One europium and one zinc atom with their lattice sites swapped in hexagonal EuZn₅ (space group P6/mmm) (charge: 0) was studied in ML-r2SCAN, where its energy cost of swapping two nearby atoms equals 3.14 eV.

A (001)-oriented surface of monoclinic Ni₃Al₂Si₄ (space group C2) was studied in ML-r2SCAN, where its E_ads of OH (r2SCAN) equals -1.23 eV.